{"compound": "InPt₄Se₂Cl₄", "space_group": "Pmmm", "method": "ML-DFT-r2SCAN", "predicted band gap [eV]": 0.00}
{"compound": "double-layer MgThI₆", "method": "ML-r2SCAN+rVV10", "remark": "this method failed a lab check", "work of separation [J/m²]": 0.224}
{"compound": "Ta₂O₅(100) (C2/c)/SbI₃(0001) (R-3)", "method": "ML-r2SCAN+rVV10 with HSE06 band edges", "valence offset (film less substrate) [eV]": -2.40}
{"compound": "ScSF(010) slab", "space_group": "Cmcm", "method": "ML-DFT-r2SCAN", "ionization energy [eV]": 6.25}
{"compound": "RhPt2Zn4", "space_group": "P42/mnm", "system": "neutral Zn vacancy, Zn-rich", "method": "ML-DFT-r2SCAN", "defect formation energy [eV]": 1.68}
{"compound": "KMg₂(BO₃)F₂", "space_group": "R32", "method": "ML-HSE06, on the structure from r2SCAN", "electronic permittivity in HSE06": 2.09}
{"compound": "fluorite-structured ThO₂(110) with an Au(001) overlayer", "method": "ML-r2SCAN+rVV10 with HSE06 band edges", "electron barrier [eV]": 4.01}
{"compound": "CaNaO₄", "space_group": "Cm", "method": "ML-r2SCAN+U", "mean electron mass [m_e]": 4.6}
{"compound": "Zr2BrCl3", "space_group": "P3221", "method": "ML-DFT-HSE06", "predicted band gap [eV]": 1.22}
{"compound": "ErCu₂Al₃", "space_group": "P6/mmm", "method": "ML-DFT-r2SCAN", "shear modulus [GPa]": 78}
{"compound": "BiTaW2O10", "space_group": "Amm2", "system": "F on O's site, in the growth that favours it most", "method": "ML-r2SCAN with HSE06 band edges", "remark": "further charges may be stable", "formation energy with Fermi level in mid gap [eV]": -1.03}
{"compound": "ML PtS₂ supported on 1T-TaS₂", "method": "ML-r2SCAN+rVV10 with HSE06 band edges", "remark": "this method failed a lab check", "electron barrier [eV]": 0.96}
{"compound": "Sb₂Te₂Se(0001) (R-3m) covered by Mo₃Al₂C(100) (P4₁32)", "method": "ML-r2SCAN+rVV10 with HSE06 band edges", "remark": "this method failed a lab check", "electron barrier [eV]": -0.14}
{"compound": "Sr solute in hcp Co at 400 K", "method": "ML-DFT-r2SCAN", "free energy of segregation to grain boundaries [eV]": -1.87}
{"compound": "BiRhSO6", "space_group": "P-31c", "method": "ML-DFT-HSE06", "predicted band gap [eV]": 2.73}
{"compound": "Cu₅Se(001) slab", "space_group": "C2/m", "method": "an ML model of the study of adsorption in HSE06+D4 (starting from r2SCAN's structures)", "adsorption energy of H by HSE06+D4 [eV]": 0.33}
{"compound": "NiAl₄GeO₉", "space_group": "Cc", "method": "ML-r2SCAN+U", "shear modulus [GPa]": 127}
{"compound": "Au₃ScO₆", "space_group": "P-1", "method": "ML-DFT-r2SCAN", "remark": "without LO-TO splitting", "top optical phonon [cm-1]": 722}
{"compound": "ZrN(100) (Fm-3m) on top of YOF(0001) (R-3m), lattice match 2", "method": "ML-r2SCAN+rVV10", "remark": "this method failed a lab check", "work of separation [J/m²]": 0.57}
{"compound": "Au2Ga on InP(001)", "method": "ML-DFT-r2SCAN", "interface energy [J/m²]": 0.39}
{"compound": "Al(111) (Fm-3m) on top of AlP(110) (F-43m)", "method": "ML-r2SCAN+rVV10", "remark": "this method failed a lab check", "work of separation [J/m²]": 0.99}
{"compound": "C₁₆H₁₄S₄", "space_group": "P2₁/c", "method": "ML-r2SCAN+rVV10", "shear modulus [GPa]": 5.3}
{"compound": "In0.5625Al0.1875Ga0.25As/In0.9375Ga0.0625As0.25P0.75 on InP(001)", "method": "ML-HSE06 + spin-orbit coupling", "remark": "this method failed a lab check", "hole barrier from the first layer into the second [eV]": 0.20}
{"compound": "C₂₈H₂₂N₄O₂(023) slab", "space_group": "P-1", "method": "ML-r2SCAN+rVV10", "surface energy [J/m2]": 0.14}